# Values estimated by a neural network for materials that may not exist (not simulated directly)

interface of SiGe (25% Ge) with SiGe (65.625% Ge) (substrate: Si0.6875Ge0.3125(001)) by ML-HSE06 with spin–orbit coupling (remark: this method failed a lab check) -> CBO (Si0.34375Ge0.65625 relative to Si0.75Ge0.25) 0.23 eV